- interface between BaCo and a-HfO2: ML-DFT (r2SCAN) (remark: a learned potential made the glass; this method failed a lab check) effective work function 3.27 eV
- Si3W on amorphous Al2O3: ML-DFT (r2SCAN) (remark: a learned potential made the glass; this method failed a lab check) effective work function 4.13 eV